Machine-learning estimates, not calculations

R-3m Bi(01-15) on R-3m Sb(0001) by ML-estimated r²SCAN+rVV10 -> interfacial work of separation 0.35 J m-2
SrHg(100)/TiB2(10-11) by ML-estimated r²SCAN+rVV10 -> interfacial work of separation 1.85 J m-2
VH2(110)/YGa2(0001) by ML-estimated r²SCAN+rVV10 -> interfacial work of separation 2.35 J m-2
I4/mmm SrGa4(101) on I-42m Cu2CdSnS4(001) by ML-estimated r²SCAN+rVV10 (remark: this method failed a lab check: work of separation) -> interfacial work of separation 1.35 J m-2
InGaP2(112) [zincblende (110)]/InGaSb2(100) [zincblende (110)] by ML-estimated r²SCAN+rVV10 -> interfacial work of separation 0.71 J m-2
NbGa3(001)/TiTc(111) by ML-estimated r²SCAN+rVV10 -> interfacial work of separation 4.13 J m-2
Mo3B2(110)/HfS3(001) by ML-estimated r²SCAN+rVV10 (remark: this method failed a lab check: work of separation) -> interfacial work of separation 3.49 J m-2
R-3m YOF(0001) on R-3m GeSb2Te4(0001) by ML-estimated r²SCAN+rVV10 -> interfacial work of separation 0.24 J m-2
Zr2Si(101)/PdSi(101) by ML-estimated r²SCAN+rVV10 -> interfacial work of separation 3.29 J m-2
Pt2B(10-10)/InGaP2(100) [zincblende (110)] by ML-estimated r²SCAN+rVV10 (remark: this method failed a lab check: work of separation) -> interfacial work of separation 1.92 J m-2
TbZn(110)/BaSnF6(01-12) by ML-estimated r²SCAN+rVV10 (remark: this method failed a lab check: work of separation) -> interfacial work of separation 2.51 J m-2
Ca3PN(100)/SrCaSi(100) by ML-estimated r²SCAN+rVV10 -> interfacial work of separation 1.39 J m-2
HfIr3(110)/monoclinic MoO2(10-1) by ML-estimated r²SCAN+rVV10 -> interfacial work of separation 2.8 J m-2
β-W(100)/Ta2C(0001) by ML-estimated r²SCAN+rVV10 -> interfacial work of separation 5.94 J m-2
Mo5Si3(100)/RbCaF3(100) by ML-estimated r²SCAN+rVV10 (remark: this method failed a lab check: work of separation) -> interfacial work of separation 0.83 J m-2
Ir2P(111)/RbDyO2(10-11) by ML-estimated r²SCAN+rVV10 (remark: this method failed a lab check: work of separation) -> interfacial work of separation 0.6 J m-2
MgGeAs2(110)/MgSiAs2(110) by ML-estimated r²SCAN+rVV10 -> interfacial work of separation 1.51 J m-2
HoTl(111)/PrMg2(111) by ML-estimated r²SCAN+rVV10 -> interfacial work of separation 1.9 J m-2
Pd3Sn(111)/Pd5B2(100) by ML-estimated r²SCAN+rVV10 -> interfacial work of separation 2.93 J m-2
SiSe2(110)/Sr2Ta2O7(010) by ML-estimated r²SCAN+rVV10 -> interfacial work of separation 0.23 J m-2
Ta2C(10-10)/Tb(10-11) by ML-estimated r²SCAN+rVV10 -> interfacial work of separation 4.32 J m-2
RuO2(100)/TbTe(100) by ML-estimated r²SCAN+rVV10 -> interfacial work of separation 3.09 J m-2
LaRh(010)/Ru2B3(10-12) by ML-estimated r²SCAN+rVV10 -> interfacial work of separation 2.95 J m-2
Co2FeAl(111)/Ni3Sn4(100) by ML-estimated r²SCAN+rVV10 -> interfacial work of separation 3.59 J m-2